These calculated values have been blurred a little, so none is exact

2H-MoS2 (P63/mmc), complex of the Mo vacancy and a V_Mo vacancy / approximate HSE06 (remark: v_Mo–v_Mo can rearrange into a lower defect) / binding energy with the Fermi level at mid-gap: 2.47 eV
monoclinic HfO2 (P21/c), single Ca atom replacing Hf next to Sc on the Hf sublattice / approximate HSE06 / binding energy evaluated at mid-gap: -0.75 eV